Surrogate-model predictions

When the HfC(100)/Ba2ZrS4(001) interface is calculated with ML-estimated r²SCAN+rVV10 (remark: this method failed a lab check: work of separation), the work of separation is 0.72 J/m².
When Fm-3m Pd(111) on P4/nmm InBi(102) is calculated with ML-estimated r²SCAN+rVV10, the work of separation is 2.41 J/m².
When Pna21 MgGeN2(010) on Pmc21 InGaN2(010) [wurtzite (10-10)] is calculated with ML-estimated r²SCAN+rVV10, the work of separation is 1.79 J/m².
When the cubic ZrO2(110)/TlF(100) interface is calculated with ML-estimated r²SCAN+rVV10, the work of separation is 0.68 J/m².